Calculated results with some random noise added

* monoclinic ZrO2 (P2_1/c), Cl_O-V_Zr complex: approximate HSE06 (remark: Cl_O–v_Zr can rearrange into a lower defect; the host may rearrange around v_Zr(-2); v_Zr can rearrange into a lower defect) binding energy (isolated defects minus complex) for (Cl_O–V_Zr) (q = -1) from Cl_O (q = +1) + V_Zr (q = -2) 2.91 eV
* HfZrO4 (Pc), Al_Zr-Y_Zr complex, ordered alloy phase: approximate HSE06 binding energy (isolated defects minus complex) for (Al_Zr–Y_Zr) (q = -2) from Al_Zr (q = -1) + Y_Zr (q = -1) 0.23 eV